Machine-learning estimates, not calculations

The S_{C}–Mn_{i} complex in 4H-carborundum was studied in ML-estimated HSE06, where its pairing energy (S_{C}^•• + Mn_{i}^•• ⇌ (S_{C}-Mn_{i})^••••, positive if bound) equals -2.21 eV.